ML-r²SCAN with HSE06's shift predicts that non-crystalline Hf-Zr-Y-Sr-O (cation ratio Hf:Zr:Y:Sr = 44:28:17:11) (remark: a learned potential made the glass; this method failed a lab check) has a predicted Tauc gap of 5.35 eV.
ML-r²SCAN with HSE06's shift predicts that amorphous Hf53Sc47 oxynitride with 50% N (remark: a learned potential made the glass; this method failed a lab check) has a predicted Tauc gap of 3.23 eV.
ML-r²SCAN with HSE06's shift predicts that non-crystalline Ca/Zn-doped Ta2O5 (9 cation % Ca and 5 cation % Zn) (remark: a learned potential made the glass; this method failed a lab check) has a predicted Tauc gap of 4.69 eV.
ML-r²SCAN with HSE06's shift predicts that amorphous Te55Si18Ge14S13 oxide (remark: a learned potential made the glass; this method failed a lab check) has a predicted Tauc gap of 3.84 eV.
ML-r²SCAN with HSE06's shift gives non-crystalline Si31.3B3.1O62.3N3.3 (remark: a learned potential made the glass; this method failed a lab check) a predicted Tauc gap of 7.24 eV.
ML-r²SCAN with HSE06's shift predicts that non-crystalline La-doped Nb2O5 (4 cation % La) (remark: a learned potential made the glass; this method failed a lab check) has a predicted Tauc gap of 4.15 eV.
ML-r²SCAN with HSE06's shift predicts that non-crystalline Al-Zr-Ta-O (cation ratio Al:Zr:Ta = 40:38:22) (remark: a learned potential made the glass; this method failed a lab check) has a predicted Tauc gap of 5.01 eV.
ML-r²SCAN with HSE06's shift gives non-crystalline Pb-Ti-La-O (cation ratio Pb:Ti:La = 39:37:24) (remark: a learned potential made the glass; this method failed a lab check) a predicted Tauc gap of 3.41 eV.
ML-r²SCAN with HSE06's shift gives non-crystalline Hf-Zr-Al-O (cation ratio Hf:Zr:Al = 52:38:10) (remark: a learned potential made the glass; this method failed a lab check) a predicted Tauc gap of 5.27 eV.
ML-r²SCAN with HSE06's shift predicts that amorphous As54La46 oxynitride with 5% N (remark: a learned potential made the glass; this method failed a lab check) has a predicted Tauc gap of 4.64 eV.
ML-r²SCAN with HSE06's shift predicts that non-crystalline (Te0.62Hf0.38)O2 (remark: a learned potential made the glass; this method failed a lab check) has a predicted Tauc gap of 3.78 eV.
ML-r²SCAN with HSE06's shift gives non-crystalline B32.7Si7.2O53.5N6.6 (remark: a learned potential made the glass; this method failed a lab check) a predicted Tauc gap of 6.13 eV.
ML-r²SCAN with HSE06's shift predicts that amorphous Si53Ge28Al12Ta7 oxide (remark: a learned potential made the glass; this method failed a lab check) has a predicted Tauc gap of 5.60 eV.
ML-r²SCAN with HSE06's shift gives non-crystalline Hf-La-Zr-Na-O (cation ratio Hf:La:Zr:Na = 46:39:12:3) (remark: a learned potential made the glass; this method failed a lab check) a predicted Tauc gap of 5.37 eV.
ML-r²SCAN with HSE06's shift predicts that amorphous Y62Si20Zr18 oxide (remark: a learned potential made the glass; this method failed a lab check) has a predicted Tauc gap of 5.53 eV.
ML-r²SCAN with HSE06's shift gives amorphous Al44B29Na19Ge8 oxide (remark: a learned potential made the glass; this method failed a lab check) a predicted Tauc gap of 5.55 eV.